Estimated by a model fitted to DFT

estimated HSE06 predicts that Te at an As site beside a S atom occupying an As site in zinc-blende AlAs (space group F-43m) (remark: shallow levels aren't counted) has an energy of the +2/0 transition above the valence band top of 1.93 eV. ML-HSE06 predicts that B on Hf's site next to Ti on Hf's site in m-HfO2 (remark: shallow levels aren't counted) has a thermodynamic charge transition level (+2/+1) from the valence band of 0.3 eV. ML-HSE06 gives Te substituting O and migrating via a O vacancy carrying total charge 0 in β-Ga2O3 an activation energy for migration of 3.81 eV. ML-estimated HSE06 gives the 1NN complex of the Lu-on-Zn substitution with the Sc-on-Zn substitution in InGaZnO4 (space group P2/m) (an ordered alloy) a binding energy (positive if they attract) (Lu_Zn(+1) + Sc_Zn(+1) → Lu_Zn–Sc_Zn(+2)) of -0.19 eV. ML-HSE06 gives Nb substituting for Al immediately neighbouring Li substituting for Al in theta-Al2O3 (space group C2/m) a binding energy for Li_Al(-2) + Nb_Al(+1) → Li_Al–Nb_Al(-1) of 1.27 eV. ML-HSE06 gives substitutional potassium on the zinc sublattice beside arsenic at an oxygen site in wurtzite ZnO a defect-pair binding energy for As_O(+2) + K_Zn(-1) → As_O–K_Zn(+1) of 2 eV. estimated HSE06 gives a complex of cadmium in place of one tungsten atom and a Cr_i interstitial in 2H-WS2 (remark: shallow levels aren't counted) a ε(-1/-2) referenced to the valence band edge of 1.4 eV. surrogate HSE06 predicts that a nearest-neighbor pair of a vacant As site and Mo replacing an In atom in CuAu-I ordered InGaAs2 (space group P-4m2) (an ordered alloy) has a binding energy (positive if they attract) (Fermi level at the conduction band's bottom) of 0.4 eV. ML-predicted HSE06 gives W on the Hf sublattice as a nearest neighbour of substitutional Re on the Zr site in HfZrO4 (space group Pc) (an ordered alloy) (remark: shallow levels aren't counted) a position of the +4/+3 level above the VBM of 2.47 eV. estimated HSE06 gives Nb at a site normally held by Ga and a single Si atom replacing As on neighbouring sites in zinc-blende GaAs (remark: shallow levels aren't counted) a transition level above valence band (+1/0) of 0.8 eV. ML-HSE06 predicts that Mg on Si's site next to Y on Si's site in low quartz (SiO2) has a binding energy (positive if they attract) (between neutral defects) of 2.99 eV. ML-estimated HSE06 gives the F-on-Si substitution paired with the Ni_i defect at nearest-neighbour distance in silicon (remark: shallow levels aren't counted) a E(0/-1) − E_VBM of 0.81 eV. ML-estimated HSE06 predicts that the S-on-As substitution next to one Cl atom in an interstitial position in cubic BAs (remark: shallow levels aren't counted) has a thermodynamic +2/+1 level above the valence band of 0.26 eV. ML-predicted HSE06 predicts that Ba at a Si site paired with interstitial H in 3C-SiC has a neutral complex dissociation energy of 3.19 eV. ML-predicted r2SCAN gives the Pd interstitial carrying total charge 0 in zinc-blende ZnSe a long-range migration barrier of 0.4 eV. ML-predicted r2SCAN predicts that substitutional Sb on the Mo sublattice diffusing with a Mo vacancy in bcc Mo has a migration enthalpy of 1.72 eV. ML-estimated HSE06 predicts that Ca on the In site beside Ag replacing an In atom in zinc-blende InP (space group F-43m) has a pair binding energy at total charge -1 of 0.16 eV. ML-estimated HSE06 gives a complex of a Cl atom occupying an O site and a Ta_Y substitution in cubic Y2O3 (remark: shallow levels aren't counted) a position of the +1/0 level above the VBM of 4.87 eV. estimated HSE06 predicts that the Si-on-O substitution and W occupying one Sn site side by side in rutile SnO2 has a pair binding energy at total charge 0 of 1.91 eV. ML-r2SCAN predicts that Ni on interstitial sites in charge state +1 in ZrO2 (tetragonal) has a rate-limiting migration barrier of 1.75 eV. estimated HSE06 predicts that one Fe atom in place of a host B atom next to substitutional As on the N site in bulk hexagonal BN (remark: shallow levels aren't counted) has a position of the +1/0 level above the VBM of 2.22 eV. ML-HSE06 gives Hf on Be's site next to interstitial H in wurtzite BeO a fixed-charge binding energy for Hf_Be(-2) + H_i(-1) → Hf_Be–H_i(-3) of 0.26 eV. ML-predicted HSE06 predicts that Ga replacing a Si atom next to a Na atom occupying a Si site in beta-Si3N4 (space group P63/m) has a binding energy for Ga_Si(-1) + Na_Si(-1) → Ga_Si–Na_Si(-2) of -0.22 eV. ML-HSE06 gives substitutional N on the O site paired with a single Li atom replacing Mg at nearest-neighbour distance in rock-salt MgO (remark: shallow levels aren't counted) a E(0/-1) − E_VBM of 1.74 eV.